Surrogate-model predictions

Within ML-r2SCAN+rVV10, Fd-3m LuRh2(111) on P63/mmc LiO(0001) (remark: this method failed a lab check: work of separation) is found to have an ideal work of separation of 4.66 J/m2.
Within ML-r2SCAN+rVV10, C49 ZrSi2(021) on B2 TlCl(110) (remark: this method failed a lab check: work of separation) is found to have an ideal work of separation of 0.54 J/m2.
Within ML-r2SCAN+rVV10, bcc Cr(111) on cubic LaZn(110) is found to have an ideal work of separation of 2.48 J/m2.
Within ML-r2SCAN+rVV10, CrB-type NiB(010) on trigonal Sc2C(0001) is found to have an ideal work of separation of 3.69 J/m2.
CsCl-type HoRh(111) on hexagonal Zr5Al3C(0001) was studied in ML-r2SCAN+rVV10, where its ideal work of separation equals 3.95 J/m2.
Within ML-r2SCAN+rVV10, anti-ThCr2Si2-type Gd2BiO2(101) on chalcopyrite CuInTe2(110) (remark: this method failed a lab check: work of separation) is found to have an ideal work of separation of 0.76 J/m2.
B2 ThTe(110) on TiAl3-type NbGa3(101) was studied in ML-r2SCAN+rVV10, where its ideal work of separation equals 2.07 J/m2.
Within ML-r2SCAN+rVV10, face-centered cubic Au(100) on orthorhombic Nb2C(100) is found to have an ideal work of separation of 3.4 J/m2.
Pm-3m YPd3(110) on Pbam Bi2Al4O9(100) was studied in ML-r2SCAN+rVV10 (remark: this method failed a lab check: work of separation), where its ideal work of separation equals 2.44 J/m2.
Within ML-r2SCAN+rVV10, A15 Nb3Au(110) on monoclinic HfZrO4(001) [ferroelectric hafnia (100)] (remark: this method failed a lab check: work of separation) is found to have an ideal work of separation of 2.75 J/m2.
Within ML-r2SCAN+rVV10, I4/mcm Ta2Si(112) on R-3m Ba3P2O8(0001) (remark: this method failed a lab check: work of separation) is found to have an ideal work of separation of 0.93 J/m2.
Cr(110)/B-terminated Ta2B(001) was studied in ML-r2SCAN+rVV10 (remark: this method has passed no lab check, and failed one on pairs that react), where its ideal work of separation equals 4.75 J/m2.
Within ML-r2SCAN+rVV10, Fm-3m ScSe(100) on F-43m SiGe(110) (remark: this method failed a lab check: work of separation) is found to have an ideal work of separation of 1.7 J/m2.
Within ML-r2SCAN+rVV10, body-centered cubic Nb(110) on columbite-type CaNb2O6(010) (remark: this method failed a lab check: work of separation) is found to have an ideal work of separation of 2.02 J/m2.
TiO2(101) [P42/mnm] on trigonal SrGeTeO6(11-20) was studied in ML-r2SCAN+rVV10, where its ideal work of separation equals 1.5 J/m2.
orthorhombic Ti9Se2(010) on orthorhombic TiSi(001) was studied in ML-r2SCAN+rVV10, where its ideal work of separation equals 3.31 J/m2.
cubic ScSe(100) on rhombohedral Bi(0001) was studied in ML-r2SCAN+rVV10, where its ideal work of separation equals 0.62 J/m2.
CsCl-type HoMg(100) on β-Co(110) was studied in ML-r2SCAN+rVV10, where its ideal work of separation equals 3.39 J/m2.
Within ML-r2SCAN+rVV10, F-43m ZnSe(110) on C2/c Nb2O5(100) is found to have an ideal work of separation of 0.35 J/m2.
AgMg(110)/Li3PO4(010) was studied in ML-r2SCAN+rVV10 (remark: this method failed a lab check: a work of adhesion's change between two substrates), where its ideal work of separation equals 0.53 J/m2.
Within ML-r2SCAN+rVV10, cubic YH2(111) on cubic GaN(111)B (remark: this method failed a lab check: work of separation) is found to have an ideal work of separation of 2.88 J/m2.
Within ML-r2SCAN+rVV10, MAX-phase Ti2GaN(0001) on hexagonal LaZn5(0001) is found to have an ideal work of separation of 3.87 J/m2.
orthorhombic SrZrO3(010) on cubic Rb2O(111) was studied in ML-r2SCAN+rVV10, where its ideal work of separation equals 1.32 J/m2.
Within ML-r2SCAN+rVV10, cubic CsAu(100) on cubic Si(100) is found to have an ideal work of separation of 1.51 J/m2.